Machine-learned estimates follow: all values approximate what the named method would give, and none is a calculation or measurement. Some random noise has been added.

Here the neutral-state binding energy for the S-on-Si substitution in the first coordination shell of the P_Si substitutional defect in SiGe is given by ML-predicted HSE06 as 0.8 eV.
We consider a complex of Pd substituting for Ge and the V_Ge defect at nearest-neighbour separation in SiGe, ordered as zinc blende (the real alloy is random) (remark: all defects neutral), for which the ML-predicted HSE06 defect-pair binding energy is about 1.7 eV.
Q: What is the ML-predicted HSE06 association energy (energy released on pairing, with all species neutral) for SiGe with interstitial Sc sitting right next to a single C atom replacing Si? A: 0.4 eV.
Based on ML-predicted HSE06, the binding energy (energy released when two neutral defects form a neutral pair) for one As atom in place of a host Si atom as a nearest neighbour of Pt at an interstitial site in Si is estimated at about 0.2 eV.
Note on substitutional Li next to the Ag-on-Si substitution in Si: complex binding energy (sum of the two neutral formation energies minus that of the neutral pair) with ML-predicted HSE06 is 1.69 eV.
We report the ML-predicted HSE06 neutral-pair binding energy for an interstitial Cu atom next to Al at a site normally held by Si in silicon as 1.7 eV.
Note on a vacancy with three Ga on neighbouring lattice sites in Ge with interstitial Mo attached: interstitial detachment energy (cost of moving the added interstitial far from the cluster, all species neutral) with ML-predicted HSE06 is 2.6 eV.
In the ML-predicted HSE06 description of a single Co atom replacing Ge with a single W interstitial as its nearest neighbour in germanium, the pair binding strength (energy by which the neutral pair lies below its separate neutral constituents) is 2.2 eV.
Checked the ML-predicted HSE06 binding energy (separated minus paired, all defects neutral) for a substitutional Br atom as a nearest neighbour of substitutional Bi in Si and got about 1.3 eV.
The ML-predicted HSE06 data give the neutral binding energy (referenced to the two isolated neutral defects, positive if pairing is favoured) for the Cu-on-Ge substitution adjacent to one Bi atom in place of a host Si atom in SiGe, ordered as zinc blende (the real alloy is random) as 1.50 eV.
The value we adopt for the ML-predicted HSE06 neutral-state binding energy of Cr occupying one Ge site next to Mn at a site normally held by Ge in SiGe, ordered as zinc blende (the real alloy is random) is 0.52 eV.
The ML-predicted HSE06 data give the attachment energy (one extra neutral interstitial joining a neutral cluster, positive if bound) for O at an interstitial site held at a vacancy decorated with two B on adjacent substitutional sites in Si (Fd-3m) as about 2.75 eV.
For a complex of Sn occupying one Si site and Li occupying one Si site at nearest-neighbour separation in silicon, the binding energy (separated minus paired, all defects neutral) expected from ML-predicted HSE06 is 1.3 eV.
For the first-neighbour pair formed by one F atom in an interstitial position and an interstitial F atom in germanium, ML-predicted HSE06 gives the binding energy (energy released when two neutral defects form a neutral pair) as 1.0 eV.
Property: total vacancy-dopant binding energy; system: a vacant site bordered by one In and three Ge in substitutional positions in Si (Fd-3m) (remark: all defects neutral); ML-predicted HSE06 value: 3.37 eV.
